Neural-network predictions for possibly hypothetical materials (not calculations).

With ML-r²SCAN+U shifted to the HSE06 gap, we obtain for Ba2MnV3ReO12 [R3m] a maximum theoretical PV efficiency for a 0.5-micrometer-thick absorber (direct absorption only) of 19.6 %.
With ML-r2SCAN meta-GGA, we obtain for BaSr8Y2ScAg3 [P4_2/mcm] a transverse elastic wave velocity vt of 1.65 km/s.